At the ML-r2SCAN+rVV10 with HSE06 band edges level, the Ru (0001)/SiO2 (111) (α-cristobalite structure) interface shows an electron Schottky barrier of 4.67 eV.